At the ML-DFT-r2SCAN level, CaNb$_{6}$Ru$_{2}$SrZn$_{5}$ [P4mm, No. 99] shows a shear modulus of 39.7 GPa.

According to ML-DFT-r2SCAN, ordered Mg$_{1.5}$Zn$_{3.5}$Ag [R-3m, No. 166] has a shear modulus of 36.6 GPa.

According to ML-DFT-r2SCAN, RuPtAl2 [Fm-3m] has a shear modulus of 110 GPa.

At the ML-DFT-r2SCAN level, B$_{4}$Mn$_{3}$ [Immm, No. 71] shows a shear modulus of 189 GPa.